Estimates for ideal, clean interfaces

We ran ML-predicted r²SCAN+rVV10 on a film of Ta2C (01-11) [P-3m1] on LuMg (100) [Pm-3m] and found that its work of interfacial separation is 2.75 J/m2.

We ran ML-predicted r²SCAN+rVV10 on a film of Ta2AlC (0001) [P63/mmc] on Yb3Si5 (10-11) [P-62m] and found that its work of interfacial separation is 3.71 J/m2.

When a film of K2S (110) [Fm-3m] on TiO2 (112) [I41/amd] is calculated with ML-predicted r²SCAN+rVV10, the work of interfacial separation is 0.46 J/m2.

When Pm-3m Ti3InN(100) on P-62m TaN(10-10) is calculated with ML-predicted r²SCAN+rVV10, the work of interfacial separation is 4.13 J/m2.

When a film of NiS (11-20) [R3m] on Cu2MgSiS4 (010) [Pmn21] is calculated with ML-predicted r²SCAN+rVV10 (remark: this method failed a lab check: work of separation), the work of interfacial separation is 0.39 J/m2.

We ran ML-predicted r²SCAN+rVV10 on a film of TlF (100) [Pbcm] on TeO3 (01-12) [R-3c] and found that its work of interfacial separation is 0.81 J/m2.

When a film of Cu6Sn5 (001) [C2/c] on NaAlF4 (010) [Cmcm] is calculated with ML-predicted r²SCAN+rVV10 (remark: this method failed a lab check: work of separation), the work of interfacial separation is 0.35 J/m2.

When a film of V3B4 (110) [Immm] on Ru (10-10) [P63/mmc] is calculated with ML-predicted r²SCAN+rVV10, the work of interfacial separation is 5.24 J/m2.

When Pm-3m Sr3SnO(110) on P63/mmc Ti(0001) is calculated with ML-predicted r²SCAN+rVV10, the work of interfacial separation is 1.31 J/m2.

We ran ML-predicted r²SCAN+rVV10 on a film of AlInN2 (100) [Pmc21] [wurtzite (11-20)] on BaO (100) [Fm-3m] and found that its work of interfacial separation is 2.11 J/m2.

We ran ML-predicted r²SCAN+rVV10 on I4/mcm RbN3(001) on Fm-3m SrSe(100) and found that its work of interfacial separation is 0.49 J/m2.

We ran ML-predicted r²SCAN+rVV10 on P63/mmc Ti2AlN(0001) on Pm-3m NiAl(110) and found that its work of interfacial separation is 4.55 J/m2.

When a film of Nb5Se4 (110) [I4/m] on CuS (0001) [P63/mmc] is calculated with ML-predicted r²SCAN+rVV10, the work of interfacial separation is 1.08 J/m2.

We ran ML-predicted r²SCAN+rVV10 on a film of PrOI (001) [P4/nmm] on Cu2ZnGeSe4 (001) [I-42m] and found that its work of interfacial separation is 0.34 J/m2.

When Pnma CoB(001) on P-3m1 Nd2O2S(0001) is calculated with ML-predicted r²SCAN+rVV10 (remark: this method failed a lab check: work of separation), the work of interfacial separation is 1.48 J/m2.

When a film of Li2Te (111) [Fm-3m] on AgCuS (001) [Cmcm] is calculated with ML-predicted r²SCAN+rVV10, the work of interfacial separation is 0.61 J/m2.

We ran ML-predicted r²SCAN+rVV10 on Ce(111) on CoSi(110) (FeSi structure) (remark: this method has passed no lab check, and failed one on pairs that react) and found that its work of separation (WoS) is 3.2 J/m2.

When a film of NaYS2 (0001) [R-3m] on BiI3 (0001) [R-3] is calculated with ML-predicted r²SCAN+rVV10, the work of interfacial separation is 0.35 J/m2.

We ran ML-predicted r²SCAN+rVV10 on a film of CaTi2O4 (001) [Cmcm] on PrHg (111) [Pm-3m] and found that its work of interfacial separation is 1.83 J/m2.

We ran ML-predicted r²SCAN+rVV10 on a film of BN (110) [F-43m] on LiI (110) [Fm-3m] and found that its work of interfacial separation is 0.31 J/m2.

We ran ML-predicted r²SCAN+rVV10 on a film of Cr3C (010) [Pnma] on SrPd5 (11-21) [P6/mmm] and found that its work of interfacial separation is 4.5 J/m2.

We ran ML-predicted r²SCAN+rVV10 on a film of BaAgP (10-10) [P63/mmc] on BeO2H2 (001) [P212121] and found that its work of interfacial separation is 0.66 J/m2.

We ran ML-predicted r²SCAN+rVV10 on a film of La2BiO2 (101) [I4/mmm] on YbIn (110) [Pm-3m] and found that its work of interfacial separation is 1.5 J/m2.

We ran ML-predicted r²SCAN+rVV10 on a film of Ti2O (10-10) [P-3m1] on Ir3Si4 (100) [Pnma] and found that its work of interfacial separation is 4.5 J/m2.

When a film of YbPd (111) [Pm-3m] on TaO2 (100) [P42/mnm] is calculated with ML-predicted r²SCAN+rVV10, the work of interfacial separation is 1.88 J/m2.

We ran ML-predicted r²SCAN+rVV10 on an Al (111)/TiSi2 (001) (C54 structure) stack (remark: this method has passed no lab check, and failed one on pairs that react) and found that its work of separation (WoS) is 2.4 J/m2.

When a film of LaSe (100) [Fm-3m] on NiS (11-20) [R3m] is calculated with ML-predicted r²SCAN+rVV10, the work of interfacial separation is 1.97 J/m2.

We ran ML-predicted r²SCAN+rVV10 on Immm RbO(011) on Fd-3m Mg2GeO4(111) and found that its work of interfacial separation is 0.79 J/m2.

When a film of W (100) [Im-3m] on CrO2 (101) [P42/mnm] is calculated with ML-predicted r²SCAN+rVV10, the work of interfacial separation is 3.79 J/m2.

When an Os (0001)/N-terminated TaN (11−21) (ε-TaN structure) stack is calculated with ML-predicted r²SCAN+rVV10 (remark: this method has passed no lab check, and failed one on pairs that react), the work of separation (WoS) is 3.2 J/m2.

We ran ML-predicted r²SCAN+rVV10 on P6/mmm ThNi2(0001) on P-3m1 PtTe2(0001) and found that its work of interfacial separation is 2.38 J/m2.

When a film of ScAlN2 (010) [Pmc21] [wurtzite (10-10)] on SiO2 (100) [P41212] is calculated with ML-predicted r²SCAN+rVV10, the work of interfacial separation is 3.47 J/m2.